Calculated results with some random noise added

crystal; symmetry; system; method; remark; result
alpha-Al2O3; R-3c; empty O lattice site and the Si-on-Al substitution side by side; approximate HSE06; "Si_Al–v_O can rearrange into a lower defect; some electrons of Si_Al(-2) may be the host's own"; binding energy of the complex formed via Si_Al(-2) + v_O(0) → Si_Al–v_O(-2) 2.59 eV
β-Ga2O3; C2/m; first-neighbour pair formed by In substituting for Ga and one S atom in place of a host O atom; approximate HSE06; "In_Ga–S_O(+4) may not be converged; S_O(+4) may not be converged; the host may rearrange around S_O(+4)"; binding energy (positive if they attract) (In_Ga(0) + S_O(+4) → In_Ga–S_O(+4)) -0.36 eV
HfSiO4; I41/amd; nearest-neighbour configuration of an empty Hf lattice site and the Si-on-Hf substitution; approximate HSE06; "the host may rearrange around Si_Hf–v_Hf(+2); the host may rearrange around v_Hf(+2)"; binding energy of the pair in charge state +2 1.86 eV
wurtzite GaN; P63mc; nearest-neighbor pair of a N interstitial and As in place of one N atom; approximate HSE06; -; equilibrium binding energy at mid-gap -0.75 eV